Machine-learning estimates, not calculations

compound & theory & remark & work of separation (WoS) [J m-2] \\
\hline
P63/mmc Ta3AlC2(0001) on Pnma PtGe(101) & ML-r2SCAN+rVV10 & - & 4.14 \\
Im-3m W(110) on I-42d CaGeN2(101) & ML-r2SCAN+rVV10 & this method failed a lab check: work of separation & 2.33 \\
TiO2 (110) [P4_2/mnm] with a CsCl-type TbMg (110) overlayer & ML-r2SCAN+rVV10 & this method failed a lab check: work of separation & 2.85 \\
chalcopyrite AgAlTe2 (101) with a trigonal Ag2F (10-10) overlayer & ML-r2SCAN+rVV10 & this method failed a lab check: work of separation & 1.42 \\